Rough figures, taken from calculations and perturbed at random

| compound | space group | system | theory | remark | result |
|---|---|---|---|---|---|
| quartz-type GeO2 | - | single N atom replacing O and Hf occupying one Ge site on neighbouring sites | approximate HSE06 | - | transition level below conduction band (0/-1) 2.16 eV |
| bixbyite In2O3 | - | complex of Ga at an In site and a F interstitial | approximate HSE06 | Ga_In–F_i(+1) can rearrange into a lower defect; Ga_In–F_i(+1) is lower with its parts further apart; Ga_In–F_i can rearrange into a lower defect; F_i(+1) can rearrange into a lower defect; F_i can rearrange into a lower defect | binding energy of the +1 complex 0.09 eV |
| Ga2O3 | C2/m | vacancy-mediated calcium diffusion, β-phase, on Ga's site, paired with a vacancy of Ga, charge -4 | approximate HSE06 | The guest and the vacancy have formal charges of one sign, so they may repel, and be kept together only by the definition; In r2SCAN a form with the empty site further from the guest, or the host further rearranged, lies up to 0.5 eV below the lowest compact form; The r2SCAN search in 90 sites also met a path whose top is at only about 1.8 eV | diffusion barrier (along [0 1 0]) 2.07 eV |
| silicon | - | first-neighbour pair formed by a single B atom replacing Si and substitutional Pt on the Si site | approximate HSE06 | - | 0/-1 level below the conduction band minimum 0.4 eV |
| α-SnO | - | nearest-neighbour pair of substitutional Na on the Sn site and the Na_Sn substitutional defect | approximate HSE06 | - | equilibrium binding energy at the conduction band's bottom -0.18 eV |
| TaC | Fm-3m | B on the C site paired with a C vacancy, rock-salt | approximate r2SCAN | - | migration energy (in all three dimensions) 4.49 eV |
| hexagonal GaN | - | Mg_Ga substitutional defect immediately neighbouring one Li atom in place of a host Ga atom | approximate HSE06 | - | binding energy evaluated at the conduction band's bottom -0.98 eV |
| monoclinic HfO2 | - | nearest-neighbor pair of a F atom at an interstitial site and Si substituting for Hf | approximate HSE06 | the host may rearrange around Si_Hf–F_i(0); Si_Hf–F_i can rearrange into a lower defect | energy of the 0/-1 transition above the valence band top 0.92 eV |
| β-Si3N4 | - | one Si atom in place of a host N atom as a nearest neighbour of Si substituting for N | approximate HSE06 | - | location of ε(+2/0) above the valence band edge 1.32 eV |
| TiC | - | C-site O with an adjacent C vacancy, rock-salt | approximate r2SCAN | - | migration enthalpy (in all three dimensions) 3.45 eV |
| hafnon, HfSiO4 | - | interstitial hydrogen beside fluorine replacing an oxygen atom | approximate HSE06 | some electrons of F_O–H_i(-4) may be the host's own; the host may rearrange around F_O(-1) | energy lowering upon pairing, F_O(-1) + H_i(-1) + 2 e⁻ → F_O–H_i(-4) 0.04 eV |
| rhombohedral LaAlO3 | - | Si on Al's site next to a vacancy of La | approximate HSE06 | the host may rearrange around Si_Al–v_La(+1); the host may rearrange around Si_Al–v_La(0) | transition level above valence band (+1/0) 0.24 eV |
| zinc-blende GaAs | - | complex of Sn at a Ga site and an extra, interstitial H atom | approximate HSE06 | - | binding energy (positive if they attract) (Sn_Ga(+1) + H_i(+1) → Sn_Ga–H_i(+2)) -0.1 eV |
| 4H-SiC | P63mc | magnesium replacing a silicon atom beside magnesium substituting for silicon | approximate HSE06 | Mg_Si–Mg_Si can rearrange into a lower defect | location of ε(0/-1) above the valence band edge 0.88 eV |
| zinc-blende InP | - | C on P's site next to Si on In's site | approximate HSE06 | - | binding energy of the pair in charge state 0 0.63 eV |
| θ-Al2O3 | - | nearest-neighbor pair of a missing Al atom and N at an O site | approximate HSE06 | N_O–v_Al(-3) may not be converged; N_O–v_Al can rearrange into a lower defect | (-2/-3) level measured from the valence band maximum 3.47 eV |